Estimates, from a fitted model

For each compound: ML-estimated energy gap [eV]; ML-estimated Debye temperature [K]; ML-estimated formation energy [eV/atom]; ML-estimated volume per atom [Å³]
Ba2Mg0.98Li0.02MoO6 (Fm-3m) = 2.7 466 -2.90 13.16
MnIn2BaS5 = 2.0 234 -1.20 23.9
BaZn3S4 = 3.4 303 -1.37 22.0
AlAgHg2Te4 = 0.70 153 -0.29 31.3
caesium cadmium triiodide = 3.3 106 -1.18 42.2
Ga0.3In0.7P = 1.7 335 -0.40 23.8
LiSmV4O12 = 2.7 392 -2.65 13.29
Li2Al2Bi2S3Cl8 = 2.6 208 -1.38 24.7
KTa3(TeS6)2 = 1.6 201 -0.74 24.0
GdTa1.4Nb5.6O19 = 3.5 426 -3.01 12.63
SmZnMo2O8 = 3.5 336 -2.43 14.42
Sr5Zr3O12 = 5.2 513 -3.53 14.73
GaSb0.84P0.16 = 0.8 286 -0.25 26.9
Se0.1Te0.9 (P3121) = 0.45 152 -0.03 32.8
K5CdSbSe5 = 2.2 167 -1.09 32.2
La1.75Bi0.25S3 = 2.0 283 -2.16 24.4
Zn2PCl = 2.7 268 -0.79 21.6
MgAg2Si0.97Ge0.03S4 = 3.2 258 -0.80 21.4
Cd3AgAs0.08P0.92S6 = 2.5 216 -0.54 22.6
Cr2S2O7 = 3.1 436 -1.73 12.31
Sn0.97Sb0.03O2 = 3.9 544 -1.98 11.86
Cd0.02Cu0.98BiSCl2 = 1.3 206 -0.71 22.0
Si0.3Zr5.7H9P2O6N2Cl = 3.1 388 -1.76 12.33
Hg4Zn0.2Cd0.8GaInTe8 = 0.75 145 -0.30 32.4
Zn0.36Cd0.64S = 2.7 252 -0.86 23.1
NaLaGeS4 (P21/c) = 3.3 245 -1.46 24.2
SbS0.97O0.03Br = 2.2 161 -0.49 26.5
NbS6ScSr2 = 1.2 316 -1.91 22.2
AgHgSCl = 2.4 119 -0.43 24.4
Mg(InTe2)2 = 1.6 167 -0.59 34.4
K4Ni10Ge3S18 = 1.4 279 -0.70 20.0
CeLa2H7Pt = 1.0 310 -0.74 13.20